{"compound": "CrTi5(PO4)6", "space_group": "P1", "method": "ML-r²SCAN+U", "d ln μ/d ln V of the magnetic moment μ": 0.18}
{"compound": "Hf4Ni3Ir intermetallic", "space_group": "Pm, No. 6", "method": "ML-r2SCAN", "d ln μ/d ln V of the magnetic moment μ": 3.60}
{"compound": "Ba2ScCu2CoO7", "space_group": "Ima2, No. 46", "method": "ML-r²SCAN+U", "d ln μ/d ln V of the magnetic moment μ": 0.13}
{"compound": "yttrium nickel oxide YNiO3", "space_group": "P6_3cm, No. 185", "method": "ML-r²SCAN+U", "d ln μ/d ln V of the magnetic moment μ": 0.81}
{"compound": "HoTi6MnFe3SiC3", "space_group": "C2/m", "method": "ML-r2SCAN", "remark": "4f moments left out", "d ln μ/d ln V of the magnetic moment μ": 1.84}
{"compound": "manganese chromium telluride MnCr4Te8", "space_group": "P-3m1, No. 164", "method": "ML-r2SCAN", "d ln μ/d ln V of the magnetic moment μ": 0.45}
{"compound": "Ta2Mn9Nb4Ir3 intermetallic", "space_group": "P-3m1, No. 164", "method": "ML-r2SCAN", "d ln μ/d ln V of the magnetic moment μ": 1.55}
{"compound": "NiWO4", "space_group": "P2/c", "method": "ML-r²SCAN+U", "d ln μ/d ln V of the magnetic moment μ": 0.02}
{"compound": "Rb10Ru5I12Cl18", "space_group": "C2/c", "method": "ML-r²SCAN+rVV10", "d ln μ/d ln V of the magnetic moment μ": 0.15}
{"compound": "manganese niobium sulfide MnNbS4", "space_group": "C2/m, No. 12", "method": "ML-r²SCAN+rVV10", "d ln μ/d ln V of the magnetic moment μ": 0.36}
{"compound": "CrPd6Sn intermetallic", "space_group": "P4/mmm, No. 123", "method": "ML-r2SCAN", "d ln μ/d ln V of the magnetic moment μ": 0.56}
{"compound": "chromium indium arsenide Cr3InAs", "space_group": "P-4m2, No. 115", "method": "ML-r2SCAN", "d ln μ/d ln V of the magnetic moment μ": 0.76}
{"compound": "radium cobalt fluoride RaCo2F8", "space_group": "C2, No. 5", "method": "ML-r²SCAN+U", "d ln μ/d ln V of the magnetic moment μ": 0.03}
{"compound": "Cr4P6N12S", "space_group": "I-43m", "method": "ML-r2SCAN", "d ln μ/d ln V of the magnetic moment μ": 0.26}
{"compound": "barium manganese oxide BaMn2O6", "space_group": "R3, No. 146", "method": "ML-r2SCAN", "d ln μ/d ln V of the magnetic moment μ": 0.43}
{"compound": "niobium manganese boride NbMnB2", "space_group": "Amm2, No. 38", "method": "ML-r2SCAN", "d ln μ/d ln V of the magnetic moment μ": 1.91}
{"compound": "indium cobalt silicide In2Co3Si", "space_group": "R-3m, No. 166", "method": "ML-r2SCAN", "d ln μ/d ln V of the magnetic moment μ": 3.29}
{"compound": "Sc3BIrCl3", "space_group": "P2_1/m, No. 11", "method": "ML-r2SCAN", "d ln μ/d ln V of the magnetic moment μ": 0.37}
{"compound": "Y2Hf15ScCo18", "space_group": "P42/mcm", "method": "ML-r2SCAN", "d ln μ/d ln V of the magnetic moment μ": 1.55}
{"compound": "ZnMn2F6", "space_group": "P42/mnm", "method": "ML-r²SCAN+U", "d ln μ/d ln V of the magnetic moment μ": 0.06}
{"compound": "HfNiCoIn intermetallic", "space_group": "I-4m2, No. 119", "method": "ML-r2SCAN", "d ln μ/d ln V of the magnetic moment μ": 1.25}
{"compound": "CaYMgCuS3O3", "space_group": "P1, No. 1", "method": "ML-r2SCAN", "d ln μ/d ln V of the magnetic moment μ": 0.65}
{"compound": "magnesium nickel rhodium carbide MgNi2RhC", "space_group": "P4/mmm, No. 123", "method": "ML-r2SCAN", "d ln μ/d ln V of the magnetic moment μ": 3.37}
{"compound": "MnCoSiB4W4", "space_group": "P3m1, No. 156", "method": "ML-r2SCAN", "d ln μ/d ln V of the magnetic moment μ": 2.31}
{"compound": "bismuth nickel oxide BiNiO4", "space_group": "I4_1md, No. 109", "method": "ML-r²SCAN+U", "d ln μ/d ln V of the magnetic moment μ": 1.13}
{"compound": "Mn3In2Sb3O14", "space_group": "C2/m, No. 12", "method": "ML-r²SCAN+U", "d ln μ/d ln V of the magnetic moment μ": 0.12}
{"compound": "tin copper manganese oxide SnCu3Mn4O12", "space_group": "Im-3, No. 204", "method": "ML-r²SCAN+U", "d ln μ/d ln V of the magnetic moment μ": 0.71}
{"compound": "NaCoF3", "space_group": "Pnma", "method": "ML-r²SCAN+U", "d ln μ/d ln V of the magnetic moment μ": 0.05}
{"compound": "FeV(PO4)2Cl2", "space_group": "P-1, No. 2", "method": "ML-r²SCAN+U", "d ln μ/d ln V of the magnetic moment μ": -0.02}
{"compound": "Ca4Ti2FeOsO10", "space_group": "P-3, No. 147", "method": "ML-r²SCAN+U", "d ln μ/d ln V of the magnetic moment μ": 0.14}
{"compound": "CrSiTaO6", "space_group": "P4_2nm, No. 102", "method": "ML-r²SCAN+U", "d ln μ/d ln V of the magnetic moment μ": 0.20}
{"compound": "WNi2Pd intermetallic", "space_group": "P4/mmm, No. 123", "method": "ML-r2SCAN", "d ln μ/d ln V of the magnetic moment μ": 6.95}